Estimates for ideal, clean interfaces

{"compound": "In(001) (I4/mmm)/Au(111) (Fm-3m)", "method": "ML-predicted r2SCAN+rVV10", "work of separation [J/m²]": 1.8}